Estimates for ideal, clean interfaces

At the ML-predicted r2SCAN+rVV10 level, a NaCl-type TbTe(100)/cubic YSe(100) junction shows an ideal work of separation of 0.56 J m⁻². According to ML-predicted r2SCAN+rVV10, a hexagonal NiAs(10-10)/orthorhombic Pd3S(001) junction has an ideal work of separation of 2.19 J m⁻². According to ML-predicted r2SCAN+rVV10, a cubic MnO(100)/tetragonal Cs2HgO2(001) junction has an ideal work of separation of 0.54 J m⁻². At the ML-predicted r2SCAN+rVV10 level, P63mc MoN(10-11) on Pnnm OsP2(010) (remark: this method failed a lab check: work of separation) shows an ideal work of separation of 2.86 J m⁻².